Surrogate-model predictions

ML-HSE06 gives beryllium on the aluminum site paired with the oxygen vacancy in corundum (Al2O3) (remark: shallow levels aren't counted) a charge-state transition level (0/-1) referenced to the VBM of 5 eV.

ML-predicted HSE06 gives O on Si's site next to Te on Si's site in 4H-SiC (P63mc) a complex binding energy (neutral pair from neutral constituents, positive = bound) of 1.75 eV.

ML-predicted HSE06 predicts that phosphorus on the zirconium site paired with the oxygen vacancy in baddeleyite (ZrO2) has a complex binding energy (neutral pair from neutral constituents, positive = bound) of 1.49 eV.

estimated r2SCAN predicts that La migration by the vacancy mechanism in YOF (R-3m) (rhombohedral, on Y's site, paired with a vacancy of Y, charge -3) has a migration barrier of 3.13 eV.

estimated HSE06 predicts that phosphorus on the nitrogen site paired with interstitial copper in sinoite (Si2N2O) (remark: shallow levels aren't counted) has a charge-state transition level (+2/+1) referenced to the VBM of 0.52 eV.

ML-estimated r2SCAN predicts that oxygen-vacancy-assisted migration of oxygen-site nitrogen in polar orthorhombic HfO2 (q=+1) has a migration barrier of 1.24 eV.

ML-predicted r2SCAN predicts that interstitial silicon (Si(i)) diffusion in zinc blende BAs (q=+2) has a migration barrier of 1.59 eV.

ML-HSE06 gives interstitial cobalt paired with interstitial chromium in ordered Hf0.5Zr0.5O2 (#7) (ordered alloy structure) (remark: shallow levels aren't counted) a charge-state transition level (0/-1) referenced to the VBM of 4.75 eV.

estimated HSE06 predicts that interstitial arsenic (As(i)) diffusion in bulk 2H-WSe2 (q=-1) has a migration barrier of 1.1 eV.

surrogate r2SCAN gives molybdenum-vacancy-assisted migration of molybdenum-site yttrium in bcc Mo a migration barrier of 1.64 eV.

estimated r2SCAN gives tungsten-vacancy-assisted migration of tungsten-site manganese in bcc W a migration barrier of 1.94 eV.

estimated r2SCAN gives interstitial arsenic (As(i)) diffusion in diamond-cubic Si (q=+3) a migration barrier of 1.31 eV.